Estimates for ideal, clean interfaces

{"formula": "Ti2N(101)–Sb(0001) interface", "xc": "estimated r²SCAN+rVV10", "remark": "this method has passed no lab check, and failed one on pairs that react", "ideal work of separation [J/m^2]": 1.97}
{"formula": "BiVO4(010) [C2/c] covered by MoO2(001) [P4_2/mnm]", "xc": "estimated r²SCAN+rVV10", "remark": "this method failed a lab check: work of separation", "ideal work of separation [J/m^2]": 2.16}
{"formula": "Pnma Ca2Sn(001) on P4/nmm ThOTe(001)", "xc": "estimated r²SCAN+rVV10", "ideal work of separation [J/m^2]": 0.64}
{"formula": "ThN(111) [Fm-3m] covered by PtSe2(0001) [P-3m1]", "xc": "estimated r²SCAN+rVV10", "ideal work of separation [J/m^2]": 2.9}
{"formula": "P4/mmm CoPt(001) on I4/mmm Sr2ZnN2(001)", "xc": "estimated r²SCAN+rVV10", "remark": "this method failed a lab check: work of separation", "ideal work of separation [J/m^2]": 1.13}
{"formula": "MnGa(001) [P4/mmm] covered by NiSi(001) [Pnma]", "xc": "estimated r²SCAN+rVV10", "ideal work of separation [J/m^2]": 3.66}
{"formula": "AuSn(0001) [P6_3/mmc] covered by Y5Ge3(0001) [P6_3/mcm]", "xc": "estimated r²SCAN+rVV10", "ideal work of separation [J/m^2]": 3.18}
{"formula": "NbRuSb(110) [F-43m] covered by Mo(100) [Im-3m]", "xc": "estimated r²SCAN+rVV10", "remark": "this method failed a lab check: work of separation", "ideal work of separation [J/m^2]": 3.77}
{"formula": "NdMg2(111) [Fd-3m] covered by Ti3SiC2(0001) [P6_3/mmc]", "xc": "estimated r²SCAN+rVV10", "ideal work of separation [J/m^2]": 3.3}
{"formula": "Pt6Si5(001) [P2_1/m] covered by Pd2Si(10-10) [P-62m]", "xc": "estimated r²SCAN+rVV10", "ideal work of separation [J/m^2]": 3.88}
{"formula": "Pd2B(010) [Pnnm] covered by La2BiO2(101) [I4/mmm]", "xc": "estimated r²SCAN+rVV10", "ideal work of separation [J/m^2]": 1.72}
{"formula": "TlInSe2(110) [I4/mcm] covered by Mg2Si(110) [Fm-3m]", "xc": "estimated r²SCAN+rVV10", "ideal work of separation [J/m^2]": 1.04}
{"formula": "YPt2(100) [Fd-3m] covered by Hf5Si3(10-10) [P6_3/mcm]", "xc": "estimated r²SCAN+rVV10", "ideal work of separation [J/m^2]": 3.64}
{"formula": "Ir4Si5(001) [P2_1/m] covered by Zr3O(10-11) [R-3c]", "xc": "estimated r²SCAN+rVV10", "ideal work of separation [J/m^2]": 3.93}
{"formula": "Ni2Si(101)–TiAl(101) interface", "xc": "estimated r²SCAN+rVV10", "remark": "this method has passed no lab check, and failed one on pairs that react", "ideal work of separation [J/m^2]": 3.79}
{"formula": "ZrSi(010) [Cmcm] covered by Ti3AlC2(0001) [P6_3/mmc]", "xc": "estimated r²SCAN+rVV10", "ideal work of separation [J/m^2]": 4.13}